crystal & symmetry & system & theory & remark & result \\
\hline
Rb2Li6AgPt3O12 & P1 & - & ML-r2SCAN & - & predicted band gap E$_g$ 0.06 eV \\
a-Nb$_{18}$Sb$_{12}$Se$_{70}$ (at.%) & - & - & ML-r2SCAN with HSE06's shift & a learned potential made the glass; this method failed a lab check & predicted optical band gap (Tauc) 1.37 eV \\
In$_5$GaS$_6$ & P2$_1$/m & - & ML-r2SCAN & - & rigidity modulus 18.0 GPa \\
Na$_6$PdSn$_2$S$_8$ & C2/m & - & ML-rev-vdW-DF2 & - & E$_f$ -0.89 eV atom⁻¹ \\
Sr$_6$CaGa$_2$Cu$_3$Ni$_3$ & P6/mmm & - & ML-r2SCAN+rVV10 & - & ω$_p$ 2.98 eV \\
ScTaN2 & R-3m & - & ML-r2SCAN & - & rigidity modulus 176 GPa \\
La3ScNb4P7 & Cmmm & - & ML-r2SCAN & - & rigidity modulus 65 GPa \\
BaNi$_2$P$_2$ & I4/mmm & $\mathrm{V_{Ba}}^{0}$ defect, in the barium-rich limit & ML-r2SCAN & - & energy of formation 3.69 eV \\